Surrogate-model predictions for known or invented materials (not calculations)

InAs0.875Sb0.125/In0.5625Al0.4375As on Al0.5Ga0.5Sb(001)
functional: ML-HSE06+SOC
remark: this method failed a lab check
valence-band edge of InAs0.875Sb0.125 above that of In0.5625Al0.4375As: 0.2 eV

Ca2RhSb2 [C2/m], (131) surface
functional: ML-RPBE
ΔE_ads(NH) at the RPBE level: 0.2 eV

Cd2ZrO4 [P4322]
functional: ML-r²SCAN
incompressibility: 139 GPa

molybdenum trioxide (102) [P4/ncc], from the bulk band edges
functional: ML-HSE06
IP: 9.4 eV

Hf6Sc2CoW6 [Immm]
functional: ML-r²SCAN
estimated E_gap: 0.0 eV

Th2Co2Au [R-3m]
functional: ML-r²SCAN
E_form: -0.3 eV/atom

Li17Zr9N17 (11-20) [R3m]
functional: ML-r²SCAN
IP: 2.9 eV

TaSb3O7 [P-1]
functional: ML-r²SCAN+rVV10
conduction-band effective mass: 1.2 m_0

Im-3m Nb(110) on R-3m B6As(0001)
functional: ML-r²SCAN+rVV10 with HSE06 band edges
remark: this method failed a lab check
n-type Schottky barrier: 1.1 eV

K4CdAs2 [R-3m], arsenic on the cadmium site (As(Cd))
functional: ML-HSE06
remark: further charges may be stable
trap level E_t − E_v (+/0): 0.5 eV

In0.4375Ga0.5625As/InAs0.5P0.5 interface, coherently strained to (001)-oriented In0.25Ga0.75As
functional: ML-HSE06+SOC
remark: this method failed a lab check
valence-band edge of In0.4375Ga0.5625As above that of InAs0.5P0.5: 0.1 eV

ThS2 [P-3m1]
functional: ML-r²SCAN+rVV10
E_form: -2.1 eV/atom